Estimates, from a fitted model

For each compound: ML-estimated polycrystalline bulk modulus [GPa]; ML-estimated linear thermal expansion coefficient [10⁻⁶/K]
NaSm2 = 22.5 24.9
Ag2CaGe = 69 21.2
YbCeSiGeB2 = 105 10.4
NiO6Te2 = 76 11.0
PdMgN2 = 143 7.3
CeLiCdH2O2 = 60 16.2
HfTi2 = 103 7.3
Al12Co4La = 114 11.8
GaPd2Ge6Co6 = 163 13.5
NH4P4O6Br = 18.3 25.1
Yb2Te2O7 = 81 9.9
LiGaRuO4 = 131 10.4
PdNiO2 = 179 7.9
Ag3SeO4F = 57 17.2
CsK2YN2O8 = 33.3 30.8
NaCdFe2F7 = 74 17.8
Nb4Ca5C3O21 = 98 10.0
H5O7 = 11.3 38.5
B1 CeC = 92 8.8
LiKWO4 = 25.3 27.4
FeAg12 = 101 20.0
CsScO2 = 68 13.3
Ba2Tl4GeO10 = 103 11.2
Na2ZnRhF7 = 57 23.2
Co2S3O8 (space group P63mc) = 37.7 14.0
SbIn2Bi3O6 = 81 11.1
Au0.99S0.01 = 171 15.4
Na2ZnCd3Te5 = 26.4 17.7
PrBi3O6 = 72 13.2
BaTiI6 = 13.8 28.4
AgMn4Au = 98 14.2
TeS2 = 16.3 26.7